Machine-learning estimates, not calculations

SiC [F-43m], Ca(i)(+2), 3C | estimated r2SCAN | migration barrier: 2.18 eV
wurtzite BeO, interstitial In atoms carrying total charge +1 | ML-estimated HSE06 | migration barrier: 0.99 eV